Machine-learning estimates, not calculations

{"formula": "polar orthorhombic HfO2", "case": "lithium substituting for hafnium next to a lithium atom at an interstitial site", "xc": "ML-predicted HSE06", "remark": "shallow levels aren't counted", "+2/+1 charge-state transition energy above the VBM [eV]": 0.52}